Values estimated by a neural network.

Crystal & Symmetry & Case & Functional & Heat of solution with respect to the pure elemental solute [eV] \\
\hline
body-centered cubic V & - & dilute Cu solute & ML-DFT-r2SCAN & 0.25 \\
Mo & Im$\bar{3}$m & dilute Rh solute & ML-DFT-r2SCAN & 0.60 \\